Crystal	Method	Interfacial energy σ [J/m2]
WC on AlGaAs2(110)	ML-r²SCAN	2.59
ScP/β-Ga<sub>2</sub>O<sub>3</sub> (100) stack	ML-r²SCAN	-2.14
HfH<sub>2</sub>/Si (111) stack, with Te segregation	ML-r²SCAN	0.99
ScPd on β-Ga2O3(100)	ML-r²SCAN	-3.83
Ru on AlGaN2(0001)	ML-r²SCAN	2.36
V<sub>3</sub>Pd/InP (100) stack	ML-r²SCAN	-0.06
Hf<sub>2</sub>Cu/3C-SiC (100) stack	ML-r²SCAN	1.23
Co<sub>2</sub>Si/ZnS (001) stack	ML-r²SCAN	1.72